According to ML-r²SCAN, amorphous Zn₀.₄₆Al₀.₂₃Sn₀.₁₇Nb₀.₁₄Ox (remark: a learned potential made the glass) has a static relative permittivity of 14.2.
At the ML-r²SCAN level, Cu2PSe3 (P212121) shows a mh* of 1.43 m0.